Machine-learning estimates, not calculations

Task: estimate the surrogate HSE06 result for the As-on-Si substitution immediately neighbouring an interstitial Na atom in α-quartz SiO2.
Answer: binding energy (positive if they attract) (As_Si(-1) + Na_i(-1) → As_Si–Na_i(-2)) 0.82 eV